* CsRbSiTe3 (001) surface (space group P-1), from the bulk band edges: ML-HSE06 hybrid DFT VBM depth below vacuum 4.41 eV
* ZnHgCd2Se4 (101) surface (space group I-42m), from the bulk band edges: ML-HSE06 hybrid DFT VBM depth below vacuum 6.23 eV